Rough figures, taken from calculations and perturbed at random

With approximate HSE06 hybrid DFT, we obtain for the Fe–Ge complex (Fe_Ga–Ge_Ga) in beta-gallia in C2/m, No. 12 a transition level above valence band (+1/0) of 2.99 eV.
Calculations on the Mg–Li complex (Mg_Hf–Li_i) in monoclinic hafnium dioxide with approximate HSE06 hybrid DFT (remark: at or just beyond a band edge in HSE06) yield a transition level above valence band (-1/-2) of 6.14 eV.